Estimates, from a fitted model

Columns: ML-estimated fundamental band gap [electronvolts]; ML-estimated bulk modulus [GPa]; ML-estimated static dielectric constant; ML-estimated melting point [kelvins]; ML-estimated Debye temperature [K]
Cr6OF18: 2.5 37.8 5.9 1076 420
lead tin sulfide (Pb$_{0.9}$Sn$_{0.1}$S): 0.51 50 213 1202 200
lutetium molybdenum tungsten oxide (Lu$_{2}$Mo$_{0.8}$W$_{0.2}$O$_{6}$): 3.2 146 17.1 1940 370
Sm2GeTe5 (space group Pnma): 0.44 46.7 22.3 1383 200
barium ytterbium osmium oxide (Ba$_{2}$YbOsO$_{6}$): 1.4 142 23.2 2271 370
BeCN2: 5.0 109 6.1 1327 720
ZnHg3Se1.9Rb0.1Br4: 2.3 21.3 12.9 717 120
SiP0.02C0.98: 2.6 213 10.1 2757 1100
potassium indium bismuth chloride (K$_{3}$In$_{1.9}$Bi$_{0.1}$Cl$_{9}$): 3.9 15.1 8.0 739 180
C$_{0.3}$N$_{0.7}$ (space group Fd$\bar{3}$m, cubic): 4.5 15.0 3.61 409 310
Mn$_{2}$YbBrO$_{6}$: 1.8 84 12.8 1483 350
In1.9Cu0.19Se2.81: 1.3 35.4 13.3 1174 190
GaSb$_{0.91}$As$_{0.09}$: 0.65 58 15.8 971 280
MgGa$_{2}$GeSe$_{6}$: 2.5 38.2 10.3 1093 230
Li$_{0.47}$Na$_{0.03}$GePb$_{1.75}$S$_{4}$: 2.0 34.2 36.8 1006 200
Cs$_{3}$Nb$_{2}$AsS$_{11}$: 2.0 16.8 8.8 942 180
K$_{3}$Ca$_{6}$IO$_{10}$: 4.2 79 10.9 1830 450
Ge$_{0.97}$Ga$_{0.03}$: 0.66 70 16.9 894 340
Na3Nb3Cd2Se8O27: 3.7 40.6 20.0 1012 320
Br$_{3}$Li$_{3}$O$_{12}$Yb$_{2}$: 3.3 46.2 8.6 934 310
manganese molybdenum oxide (MnMo$_{2}$O$_{6}$): 1.7 103 15.0 1390 390
K$_{2}$Mo$_{2}$Se$_{1.99}$S$_{0.01}$O$_{11}$: 3.3 32.9 12.0 896 270
CdSe0.04S0.96 (space group P63mc): 2.4 60 8.8 1630 210
P$_{2}$S$_{3}$: 3.1 13.7 7.4 576 230